Surrogate-model predictions

| compound | theory | remark | work of separation W<sub>sep</sub> [J m-2] |
|---|---|---|---|
| film of BaAg<sub>2</sub>(011) on InP(110) | surrogate r²SCAN+rVV10 | this method failed a lab check: work of separation | 1.13 |
| film of W<sub>5</sub>Si<sub>3</sub>(110) on ZnTe(110) | surrogate r²SCAN+rVV10 | this method failed a lab check: work of separation | 1.74 |
| I4/mcm Fe2B(211) on C2/m NbTe2(20-1) | surrogate r²SCAN+rVV10 | - | 1.13 |
| film of TmIn<sub>3</sub>(110) on MgAu(110) | surrogate r²SCAN+rVV10 | - | 1.78 |
| film of NbPd<sub>3</sub>(001) on BeTe(100) | surrogate r²SCAN+rVV10 | this method failed a lab check: work of separation | 2.66 |
| P4/nmm SnO(001) on Fm-3m Rb2S(110) | surrogate r²SCAN+rVV10 | - | 0.24 |
| film of CsS(101) on LaOF(101) | surrogate r²SCAN+rVV10 | - | 0.28 |
| film of CuMnAs(001) on SrHg(110) | surrogate r²SCAN+rVV10 | - | 2.12 |